Crystal	Space group	System	Functional	Remark	Result
Ga₄HgAs₄S	R3m	S on the As site (S_As)	ML-r2SCAN with HSE06 band edges	further charges may be stable	(+/0) donor level above the valence band 1.08 eV
amorphous Ge30As4Te66	-	-	ML-r2SCAN with HSE06's shift	a learned potential made the glass; this method failed a lab check	predicted Tauc gap 0.52 eV
Pm-3m NbRh₃(100) on P-4m2 Si₃Ge(110) [diamond structure (100)]	-	-	ML-r2SCAN+rVV10	this method failed a lab check	ideal work of separation 4.79 J/m^2
cesium rubidium yttrium hydride (Cs₂RbYH₆)	C2/c	(221) face	ML-r²SCAN	-	IP 4.12 eV
Sr(111) on BaF2(111) (fluorite structure)	-	-	ML-r2SCAN+rVV10	this method failed a lab check	ideal work of separation 0.44 J/m^2
I4/mmm In(101) on P-43m Cu₃TaTe₄(110), coincidence cell 2	-	-	ML-r2SCAN+rVV10	this method failed a lab check	ideal work of separation 0.71 J/m^2
amorphous Sc53Hf31Al16 oxide	-	-	ML-r2SCAN+rVV10	a learned potential made the glass	formation energy -3.69 eV atom⁻¹
diamond(001)–MoN interface	-	-	ML-r2SCAN with HSE06 band edges	this method failed a lab check	n-type SBH 4.13 eV
Ga₂MgSiN₄	I-42m	Al replacing Mg (Al_Mg)	ML-HSE	further charges may be stable	(+/0) donor level above the valence band 4.18 eV
monolayer MoSSe (Se side down) on Cd(10-10)	-	-	ML-r2SCAN+rVV10 with HSE06 band edges	this method failed a lab check	n-type SBH 0.68 eV
a-Ta₀.₄₄Si₀.₃₄La₀.₂₂O₂.₁₁	-	-	an ML model of a learned potential	-	dens. 5.55 g cm⁻³
W₀.₄₉Mo₀.₄B₀.₁₁ amorphous alloy	-	-	ML-r²SCAN	a learned potential made the glass; the modulus is about 15% above a fully relaxed glass's	modulus of elasticity in tension 217 GPa
LaAl0.25Sc0.75O3/Ba0.5Sr0.5Hf0.25Sn0.75O3 on LaLu0.75Y0.25O3(001)	-	-	an ML model of a dielectric-dependent hybrid + SOC	this method failed a lab check	valence band offset E_v(LaAl₀.₂₅Sc₀.₇₅O₃) − E_v(Ba₀.₅Sr₀.₅Hf₀.₂₅Sn₀.₇₅O₃) 0.57 eV
In₃Pd₃Au₂ intermetallic	P-1	-	ML-r²SCAN	-	modulus of elasticity in shear 29.2 GPa
amorphous Cu60H40 at 2.080 g/cm³	-	-	ML-r2SCAN+rVV10	a learned potential made the glass	modulus of elasticity in tension 98 GPa
Ca4Ti3B2S11O2	P212121	at 300 K	ML-r²SCAN	-	lattice thermal conductivity without isotope scattering 1.19 W/(m K)
amorphous Al88Zr8Ba4 oxynitride with 18% N	-	-	ML-r2SCAN+rVV10	a learned potential made the glass	formation energy -2.88 eV atom⁻¹
Ag₃AlSrCsF₁₂	R3	-	ML-r²SCAN	-	electronic contribution to the dielectric constant 3.31
NaLuF4	P21/m	at 300 K	ML-r²SCAN	-	lattice thermal conductivity without isotope scattering 2.36 W/(m K)
Fm-3m MgO(100)/Pnma BeAl₂O₄(100) heterointerface	-	-	ML-r2SCAN+rVV10 with HSE06 band edges	-	valence band offset E_v(MgO) − E_v(BeAl₂O₄) 0.10 eV
barium indium telluride (Ba₃In₂Te₆)	C2/c	-	ML-r2SCAN+rVV10	-	electron effective mass m* 0.73 m₀
Al2O3	R-3c	Mg on Al's site	ML-PBE0	further charges may be stable	(0/−) acceptor level above the valence band 1.24 eV
AcBaSe₂F(001) slab	P4/nmm	from the bulk band edges	ML-HSE	-	IP 5.19 eV
barium lanthanum nitride (Ba₃La₃N₅)	P-1	neutral N vacancy (V_N), N-rich	ML-r²SCAN	-	energy of formation 1.69 eV